Predictions of a model fitted to DFT for known or invented materials (not simulated directly):

When Se_Sb in Ga3Sn4BiSb4O24 (space group Cc, No. 9) is calculated with ML-hybrid DFT (HSE06) (remark: further charges may be stable), the (+/0) donor level above the valence band is 2.10 eV.

When Co_Ga in GaVO4 (gallium vanadate) (space group Cmcm, No. 63) is calculated with ML-hybrid DFT (HSE06) (remark: further charges may be stable), the (+/0) donor level above the valence band is 0.58 eV.

When vanadium on the Sn site in Bi3InSn2Se8 (space group C2/m, No. 12) is calculated with ML-hybrid DFT (HSE06) (remark: further charges may be stable), the (+/0) donor level above the valence band is 0.24 eV.

We ran ML-hybrid DFT (HSE06) on Vac_O in Cs4(O2)6Cl (space group Im-3, No. 204) (remark: further charges may be stable) and found that its (+/0) donor level above the valence band is 0.55 eV.

When La on Ba's site in Ba2ZrO4 (space group I4/mmm) is calculated with ML-hybrid DFT (HSE06) (remark: further charges may be stable), the (+/0) donor level above the valence band is 4.65 eV.

We ran ML-r²SCAN with HSE06 band edges on Li_Ca in Li2Ca4Si4O13 (space group P-1, No. 2) (remark: further charges may be stable) and found that its (+/0) donor level above the valence band is 0.58 eV.

We ran ML-r²SCAN with HSE06 band edges on Mo_O in CaTiO3 (calcium titanate) (space group R-3c, No. 167) (remark: further charges may be stable) and found that its (+/0) donor level above the valence band is 3.38 eV.

When Te_Bi in cesium bismuth bromide perovskite is calculated with ML-hybrid DFT (HSE06) (remark: further charges may be stable), the (+/0) donor level above the valence band is 1.71 eV.